A fitted model's guesses for real and hypothetical materials

compound	space group	method	shear modulus G [GPa]
cubic Ag7Te	Fm-3m	ML-DFT (r2SCAN)	21